These notes report only estimates from a machine-learned model of what the named methods would give, not calculations or measurements. Some random noise has been added.

For an interstitial Ti atom at an interface site in the amorphous Ta0.7Ga0.3O2.2/Si(001) stack (remark: an idealized interface; a learned potential made the glass), the interface segregation energy (lowest-energy interface site minus semiconductor bulk site) expected from estimated r2SCAN is -2.5 eV.
The estimated HSE06 number for the pair stabilization energy (energy saved by combining two neutral defects into a neutral complex) of the Zn_Al substitutional defect with F on the O sublattice as its nearest neighbour in rhombohedral LaAlO3 is 4.8 eV.
The short answer is that the estimated r2SCAN segregation energy (best interface site versus semiconductor bulk, negative values favour pile-up) for interstitial Nb at the interface of Si(111) with an overlayer of TaCr2 (remark: an idealized interface) is -2.7 eV.
Modelling Ge substituting for Si as a nearest neighbour of the Te_C substitutional defect in 3C-SiC with estimated HSE06, one finds that the defect-pair binding energy (all species neutral, positive for attraction) is 0.83 eV.
The table lists the estimated r2SCAN interface segregation energy for one Ni atom in an interstitial position placed at the Li-on-Si(001) interface (remark: an idealized interface) as -1.2 eV.
This section concerns the TiNi2Ga/Si(001) interface with S on the Si sublattice (remark: an idealized interface), whose energy of segregation (dopant at the optimal interface site minus dopant in the semiconductor) in estimated r2SCAN is about -2.2 eV.
Applied to an interstitial N atom at the Ge(001) face beneath a layer of amorphous Al2Si2O7 (remark: an idealized interface; a learned potential made the glass), estimated r2SCAN gives the interface segregation energy (referenced to the dopant inside the semiconductor, negative if the best interface site attracts it) as about -0.4 eV.
